Estimated by a model fitted to DFT

P6222 NbSi2(0001) on P6/mmm ZrB2(10-11) was studied in ML-r²SCAN+rVV10, where its separation work equals 3.52 J m⁻².

I41/amd WB(001) on P43212 ZnP2(001) was studied in ML-r²SCAN+rVV10 (remark: this method failed a lab check: work of separation), where its separation work equals 1.79 J m⁻².

the calcium(001)–beryllium oxide (11−20) interface was studied in ML-r²SCAN+rVV10 (remark: this method failed a lab check: a work of adhesion's change between two substrates), where its ideal work of separation (W_sep) equals 0.52 J m⁻².

a film of barium orthovanadate (01-15) on copper aluminum ditelluride (103) was studied in ML-r²SCAN+rVV10, where its separation work equals 0.89 J m⁻².

Within ML-r²SCAN+rVV10, I4/mmm Pt2Si(112) on Pmc21 AlInN2(100) [wurtzite (11-20)] (remark: this method failed a lab check: work of separation) is found to have a separation work of 2.32 J m⁻².

Fm-3m Pd(110) on I4/mcm TlInSe2(211) was studied in ML-r²SCAN+rVV10 (remark: this method failed a lab check: work of separation), where its separation work equals 2.03 J m⁻².

Within ML-r²SCAN+rVV10, a film of LuPd(110) on dinickel silicide (101) is found to have a separation work of 3.36 J m⁻².

Im-3m Fe(100) on P4/mmm BaNb4O6(001) was studied in ML-r²SCAN+rVV10, where its separation work equals 3 J m⁻².

Within ML-r²SCAN+rVV10, a film of HfSiS(001) on barium hydride chloride (001) (remark: this method failed a lab check: work of separation) is found to have a separation work of 0.26 J m⁻².

Within ML-r²SCAN+rVV10, a film of Mo2GaC(0001) on magnesium fluoride (101) (remark: this method failed a lab check: work of separation) is found to have a separation work of 1.14 J m⁻².

Within ML-r²SCAN+rVV10, a film of TmIn3(100) on silver(111) is found to have a separation work of 1.89 J m⁻².

a film of titanium silicon carbide (0001) on molybdenum disilicide (101) was studied in ML-r²SCAN+rVV10, where its separation work equals 4.29 J m⁻².

Within ML-r²SCAN+rVV10, P-6m2 WC(10-10) on Pm-3m PrMg(100) is found to have a separation work of 3.87 J m⁻².

Within ML-r²SCAN+rVV10, a film of molybdenum monoboride (001) on beryllium carbide (111) (remark: this method failed a lab check: work of separation) is found to have a separation work of 1.54 J m⁻².

Within ML-r²SCAN+rVV10, a film of platinum manganese (110) on strontium metavanadate (001) (remark: this method failed a lab check: work of separation) is found to have a separation work of 1.06 J m⁻².

a film of pentaniobium trisilicide (110) on tin telluride (110) was studied in ML-r²SCAN+rVV10 (remark: this method failed a lab check: work of separation), where its separation work equals 2.5 J m⁻².

Within ML-r²SCAN+rVV10, a film of trinickel silicide (100) on FeNi3(110) is found to have a separation work of 4.58 J m⁻².

Within ML-r²SCAN+rVV10, a film of Mo2GaC(10-12) on titanium diselenide (0001) is found to have a separation work of 1.32 J m⁻².

a film of titanium trialuminide (101) on copper dialuminide (211) was studied in ML-r²SCAN+rVV10, where its separation work equals 2.96 J m⁻².

Within ML-r²SCAN+rVV10, the lead(001)–strontium molybdate (112) interface (remark: this method failed a lab check: a work of adhesion's change between two substrates) is found to have an ideal work of separation (W_sep) of 0.4 J m⁻².

Within ML-r²SCAN+rVV10, a film of SrNb4O6(001) on NaMgAs(001) (remark: this method failed a lab check: work of separation) is found to have a separation work of 1.71 J m⁻².

Within ML-r²SCAN+rVV10, a film of palladium diarsenide (100) on titanium cobalt antimonide (100) (remark: this method failed a lab check: work of separation) is found to have a separation work of 2.56 J m⁻².

Within ML-r²SCAN+rVV10, a film of AuZn(111) on HgIn(10-14) is found to have a separation work of 1.72 J m⁻².

a film of hafnium(10-11) on molybdenum mononitride (11-20) was studied in ML-r²SCAN+rVV10, where its separation work equals 4.62 J m⁻².

a film of SrHg(100) on hexagonal niobium nitride (10-12) was studied in ML-r²SCAN+rVV10, where its separation work equals 2.25 J m⁻².

Within ML-r²SCAN+rVV10, Pmmn Cu3Ge(001) on P21/c Ba3P14(010) (remark: this method failed a lab check: work of separation) is found to have a separation work of 0.86 J m⁻².

Fm-3m Ni(111) on I4/mmm Ba2ZnN2(001) was studied in ML-r²SCAN+rVV10 (remark: this method failed a lab check: work of separation), where its separation work equals 1.07 J m⁻².

Within ML-r²SCAN+rVV10, Fddd Sc2S3(001) on R-3m CdCN2(01-12) is found to have a separation work of 1.24 J m⁻².

Within ML-r²SCAN+rVV10, a film of Bi3Se4(0001) on yttrium tantalate (010) (remark: this method failed a lab check: work of separation) is found to have a separation work of 0.34 J m⁻².

I4/mmm TiAl3(101) on P-3m1 MgCl2(0001) was studied in ML-r²SCAN+rVV10 (remark: this method failed a lab check: work of separation), where its separation work equals 0.26 J m⁻².

Within ML-r²SCAN+rVV10, a film of actinium dihydride (110) on Ba4Ta2O9(0001) (remark: this method failed a lab check: work of separation) is found to have a separation work of 0.93 J m⁻².

a film of LaNi2(100) on Ba3TiS5(001) was studied in ML-r²SCAN+rVV10 (remark: this method failed a lab check: work of separation), where its separation work equals 1.03 J m⁻².